Surrogate-model predictions

Formula	Symmetry	Case	Functional	Remark	Result
HfO2	Pca21	Cd migration by the vacancy mechanism, polar orthorhombic, on Hf's site, paired with a vacancy of Hf, charge -6	ML-predicted r²SCAN	-	migration barrier 2.33 eV
β-Ga2O3	-	Na interstitial defect adjacent to a substitutional Ge impurity at the Ga site	ML-HSE06	-	binding energy (positive if they attract) (Fermi level at the host's own trapped hole's level) -0.37 eV
bixbyite In2O3	-	substitutional Li impurity at the In site adjacent to a substitutional Ga impurity at the In site	ML-predicted HSE06	shallow levels aren't counted	transition level above valence band (-1/-2) 1.43 eV
Pt	-	migration of the Cr(Pt)–V(Pt) pair	surrogate r²SCAN	-	migration barrier 1.27 eV